These calculated values have been blurred a little, so none is exact

With approximate HSE06, we obtain for substitutional Al on the Hf sublattice next to W substituting for Hf in HfZrO4 (space group Pc) (an ordered alloy) (remark: some electrons of Al_Hf–W_Hf(-5) may be the host's own; Al_Hf–W_Hf(-5) may not be converged; some electrons of W_Hf(-4) may be the host's own) a binding energy for Al_Hf(-1) + W_Hf(-4) → Al_Hf–W_Hf(-5) of -0.01 eV. Calculations on Cd at a site normally held by Ga immediately neighbouring a single P atom replacing N in wurtzite GaN (space group P63mc) with approximate HSE06 (remark: Cd_Ga–P_N can rearrange into a lower defect) yield an association energy for Cd_Ga(0) + P_N(0) → Cd_Ga–P_N(0) of 0.66 eV.